Estimated by a model fitted to DFT

SiC, Sn_Si with a neighbouring V_Si, q = +1, 4H by ML-estimated r2SCAN => migration energy 6.35 eV
rutile GeO2, Fe in interstitial configuration in the +2 charge state by estimated r2SCAN => migration barrier 0.78 eV
In2O3, C atom at an interstitial site, q = +4, bixbyite by estimated r2SCAN => activation energy for migration 1.76 eV
bixbyite Sc2O3, +1 state of interstitially diffusing Ni by ML-predicted r2SCAN => activation energy for migration 1.21 eV
BAs (F-43m), -1 state of the Au interstitial, zinc-blende by estimated HSE06 => hopping barrier for long-range diffusion 1.21 eV
Al2O3 (R-3c), +4 state of diffusing W interstitials, corundum by ML-predicted r2SCAN => energy barrier for diffusion (excluding formation) 4.14 eV
TiO2 (I41/amd), interstitial manganese diffusion, anatase, charge +2 by ML-estimated r2SCAN => migration barrier 0.84 eV
silicon, mobile interstitial Ga in the -1 charge state by estimated HSE06 => kinetic barrier to long-range diffusion 0.94 eV
Ga2O3, substitutional Te on the O sublattice diffusing with a O vacancy in the +2 charge state, β-phase by estimated HSE06 => energy barrier for diffusion (excluding formation) 2.76 eV
ZnSe (F-43m), interstitial indium diffusion, zinc-blende, charge +3 by ML-estimated r2SCAN => migration energy 1.25 eV
BeO (P63mc), interstitial Bi atom in the -1 charge state, wurtzite by ML-r2SCAN => rate-limiting migration barrier 1.43 eV
zinc-blende CdTe, Cu_Cd-V_Cd pair, q = -1 by ML-predicted r2SCAN => rate-limiting migration barrier 1.36 eV
zinc-blende AlAs, interstitially diffusing O [0] by ML-estimated r2SCAN => activation energy for migration 2.06 eV
Cu2O (Pn-3m), Zr(i)^+4, cuprite by ML-predicted r2SCAN => activation energy for migration 1.05 eV
TaN (P-6m2), S_Ta-V_Ta pair, WC-type by estimated r2SCAN => migration barrier 3.89 eV
diamond, diffusing As interstitials, q = -1 by ML-r2SCAN => migration barrier 4.83 eV